crystal  space group  theory  vibrational Helmholtz energy A_vib at 200 K [meV per atom]
Ag₂GaAl₃Mn₂S₈  P2₁/c  ML-r2SCAN meta-GGA  19.9
HfRb₂O₃  C2/m  ML-r2SCAN meta-GGA  25.5
CuBa₂TeS₆  P1̄  ML-r2SCAN meta-GGA  1.9
KSrF3  P212121  ML-r2SCAN meta-GGA  13.7
Cr₂ScK₃S₆  C2/m  ML-r2SCAN meta-GGA  21.2
Zn₄PdNi₂  I4/mmm  ML-r2SCAN meta-GGA  7.8
Y₂Sr₂Se₅  Cmcm  ML-r2SCAN meta-GGA  -6.6
NiHfF6  Imm2  ML-r2SCAN+U  34.5
Rb3Ni2PaO6  C2/m  ML-r2SCAN+U  29.6
Ba5Zn4In4As4O9  C2/m  ML-r2SCAN meta-GGA  15.1
HgY₂O₄  C2/m  ML-r2SCAN meta-GGA  40.9
NiBiSbO₆  P4₂nm  ML-r2SCAN+U  57.9
CaGe2As2  P42mc  ML-r2SCAN+rVV10  3.1
Se2NiMnO6  I4/mmm  ML-r2SCAN+U  51.6
ZrAu2P2  I4/mmm  ML-r2SCAN meta-GGA  -1.8
YBiS₃  P2₁/m  ML-r2SCAN+rVV10  7.3
Mg8CuSn9As11P7  I212121  ML-r2SCAN+rVV10  11.7
Ca2CuAs2  Cmc21  ML-r2SCAN+rVV10  2.8
RuCaTeO₆  P312  ML-r2SCAN meta-GGA  60.1
YIr2Si2  I4/mmm  ML-r2SCAN meta-GGA  25.0
V₂Y₅O₁₂  P1̄  ML-r2SCAN+U  56.4
UCuBa₂O₆  I4/mmm  ML-r2SCAN meta-GGA  31.2
Hf₂ZnNaF₁₁  P1̄  ML-r2SCAN meta-GGA  32.4
GaAgSb₂  Fm3̄m  ML-r2SCAN meta-GGA  -28.2
FeNaTl₂F₆  Fm3̄m  ML-r2SCAN+U  9.3
C₂H₆MnO₆S₂  P1̄  ML-r2SCAN+rVV10  164.0
AlZrN2  R-3m  ML-r2SCAN meta-GGA  64.8
Ba2BiAlS5  Cmc21  ML-r2SCAN meta-GGA  7.5
NiNb₂Te₂S₄  C2/m  ML-r2SCAN+rVV10  19.7
BaHfGeO5  C2/c  ML-r2SCAN meta-GGA  49.6
CuSm₂S  Cmcm  ML-r2SCAN+rVV10  -1.5
BiCl  C2/m  ML-r2SCAN+rVV10  -21.0